Estimates, from a fitted model

compound | ML-estimated band gap [eV]
LiSi0.88Hf1.12N3: 3.8
RuCs2I6: 1.1
TiSiO4: 4.2
GaO0.9As0.1: 3.0
Cs0.6I3Rb0.4Sn: 1.4
Mn0.02TePb0.98: 0.33
Cd3PS4I: 2.7
Sr8.007Ge2.043Bi7.649Tl0.3Se24: 0.74
C0.94N0.06: 1.8
Ca1.4Sr0.6NdSbO6 (P21/c): 4.1
Al0.04Cd0.9Sb0.1Se0.96: 1.6
Al0.36Ga0.64N: 4.2
NbLa4P3O16: 4.8
Zn0.02Ga0.98P0.99Se0.01: 2.3
VLiTe2: 0.33
Al0.1Ga0.9P: 2.3